Values estimated by a neural network for known or invented materials (not simulated directly)

When the (20-1) surface of OsB2 (space group C2/m) is calculated with an ML model of the study of adsorption in HSE06+D4 (starting from r2SCAN's structures), the energy change on fluorine adsorption using the HSE06 hybrid functional with Grimme's D4 dispersion is -0.99 eV.
When Sr3Ir4Sn13 (space group No. 143) is calculated with ML-r2SCAN meta-GGA, the formation energy is -0.43 eV atom⁻¹.
When the (110) face of TaPd3Al2 (space group No. 123) is calculated with an ML model of the study of adsorption in HSE06 (starting from r2SCAN's structures), the ΔE_H* (HSE06) is -0.87 eV.
When S on U's site in BaUZrS6 (space group P-31c) is calculated with ML-HSE06 hybrid DFT (remark: further charges may be stable), the charge-state transition level (0/-1) referenced to the VBM is 1.36 eV.